Values estimated by a neural network (not simulated directly).

Cu(001) on YTaO4(010) (M′-fergusonite structure)
functional: ML-r²SCAN+rVV10
remark: this method failed a lab check
ideal work of separation (W_sep): 0.72 J/m²